Calculated results with some random noise added

{"compound": "α-Al2O3", "system": "Cl on the O sublattice and Hf occupying one Al site on neighbouring sites", "method": "approximate HSE06", "reaction energy gain for Cl_O(+1) + Hf_Al(0) → Cl_O–Hf_Al(+1) [eV]": 0.48}